# ML estimates (not first-principles results)

With ML-r²SCAN with HSE06 band edges, we obtain for La vacancy in La6WO12 [R-3] (remark: further charges may be stable) a (+1/0) thermodynamic transition level above the valence band edge of 1.43 eV. Calculations on tetragonal cerium ditelluride (CeTe2) [P42_12] with ML-r²SCAN+rVV10 yield a formation energy from the elements of -1.47 eV/atom. Calculations on Sr dissolved in Rh at 450 K with ML-DFT (r2SCAN) yield a ΔG_seg (bulk → GB) of -1.86 eV. Calculations on ZnGa2SnHg3P10 [I-42m] with ML-r²SCANh yield a formation energy from the elements of -0.14 eV/atom. Calculations on KAlV4Mo4As2O29 [R3m] with ML-DFT (r2SCAN) yield a high-frequency dielectric constant ε∞ (r2SCAN) of 4.04. With ML-r²SCAN with hybrid band edges, we obtain for amorphous Al0.6La0.4O1.5 on 4H-SiC (remark: a learned potential made the glass; this method failed a lab check) a conduction band discontinuity ΔEc (positive if higher in Al0.6La0.4O1.5) of 0.92 eV. With ML-r²SCAN+U, we obtain for CuZr4(AsO4)6 [Pc] an effective mass of holes of 23.1 m_0. Calculations on hexagonal KLu(SO4)2 [P6_3/m] with ML-DFT (r2SCAN) yield a conduction-band effective mass of 0.57 m_0. Calculations on amorphous As43Ga6S51 with ML-r²SCAN+D3 (remark: a learned potential made the glass) yield a formation energy per atom of -0.12 eV/atom. Calculations on hexagonal Re(10-11) on tetragonal CuGaSe2(110) with ML-r²SCAN+rVV10 (remark: this method failed a lab check) yield a work of separation (WoS) of 2.60 J m⁻². With ML-DFT (r2SCAN), we obtain for a neutral Ag-site vacancy (V_Ag) in orthorhombic silver manganese barium sulfide Ag2MnBaS4 [Ama2] (Ag-rich) a defect formation energy of 0.83 eV. Calculations on the Nb3Au/β-Ga2O3(100) metal-semiconductor junction with ML-DFT (r2SCAN) yield an interface energy E_int of -0.43 J m⁻².